# Neural-network predictions for possibly hypothetical materials

[ML-r2SCAN+rVV10] NbN(100) (Fm-3m) grown on KLaS2(0001) (R-3m), lattice match 2 (remark: this method failed a lab check): W_sep = 0.28 J m-2